# Surrogate-model predictions (not simulated directly)

Within ML-r2SCAN+rVV10, AlF3(10-14) [R-3c] on NbIr(100) [P4/mmm], fit 3 (remark: this method failed a lab check) is found to have a work of separation of 1.54 J/m².

Within ML-r2SCAN+rVV10, P63/mmc Na3As(0001) on I-42d AgGaSe2(101) (remark: this method failed a lab check) is found to have a work of separation of 0.81 J/m².